Crystal	Symmetry	Theory	Highest shear-mode piezoelectric charge coefficient [pC/N]
Sr4SbPO	I4mm	ML-r2SCAN+rVV10 and r2SCAN	8.7